Estimates for ideal, clean interfaces

ML-r2SCAN+rVV10 gives AgMg(110) on ZnGa2O4(001) (spinel structure) (remark: this method failed a lab check: a work of adhesion's change between two substrates) a reversible work per unit area to separate the interface into two free surfaces of 1.28 J m⁻².
ML-r2SCAN+rVV10 predicts that Pnma Cr3C2(001) on P42/mnm TiO2(101) (remark: this method failed a lab check: work of separation) has a work per unit area to separate the interface into two free surfaces of 2.55 J m⁻².
ML-r2SCAN+rVV10 predicts that a rhombohedral Ni3Se2(01-12)/monoclinic Ni3Sn4(001) junction has a work per unit area to separate the interface into two free surfaces of 1.32 J m⁻².
ML-r2SCAN+rVV10 predicts that P63mc Ru7B3(10-10) on P4/nmm SmSF(001) (remark: this method failed a lab check: work of separation) has a work per unit area to separate the interface into two free surfaces of 1.96 J m⁻².
ML-r2SCAN+rVV10 predicts that an orthorhombic V3B4(110)/rhombohedral Sr2NI(11-20) junction (remark: this method failed a lab check: work of separation) has a work per unit area to separate the interface into two free surfaces of 1.55 J m⁻².
ML-r2SCAN+rVV10 predicts that a CsCl-type NdHg(100)/hexagonal Pd2Ge(10-10) junction has a work per unit area to separate the interface into two free surfaces of 3.25 J m⁻².
ML-r2SCAN+rVV10 gives Pnma IrSi(011) on Cmcm TiSi2(001) a work per unit area to separate the interface into two free surfaces of 2.68 J m⁻².
ML-r2SCAN+rVV10 gives a cubic LaRh2(110)/cubic V3Si(110) junction a work per unit area to separate the interface into two free surfaces of 4.78 J m⁻².
ML-r2SCAN+rVV10 predicts that the interface between Cd(0001) and Si-terminated La2SiO5(010) (remark: this method failed a lab check: a work of adhesion's change between two substrates) has a reversible work per unit area to separate the interface into two free surfaces of 0.43 J m⁻².
ML-r2SCAN+rVV10 predicts that a CsCl-type HoHg(100)/orthorhombic LaRh(001) junction has a work per unit area to separate the interface into two free surfaces of 2.42 J m⁻².
ML-r2SCAN+rVV10 gives a hexagonal NbN(10-11)/rhombohedral GeSb2Te4(0001) junction (remark: this method failed a lab check: work of separation) a work per unit area to separate the interface into two free surfaces of 1.8 J m⁻².
ML-r2SCAN+rVV10 predicts that an orthorhombic HfSi2(021)/InSe(0001) [P63/mmc] junction (remark: this method failed a lab check: work of separation) has a work per unit area to separate the interface into two free surfaces of 0.29 J m⁻².